A fitted model's guesses for real and hypothetical materials (not simulated directly)

Formula, Symmetry, Functional, Elastic constant (C66) [GPa]
Cu8Sn, I4/mmm, ML-r2SCAN, 23.1
InNO₄, "Cmcm, orthorhombic", ML-r2SCAN, 31.4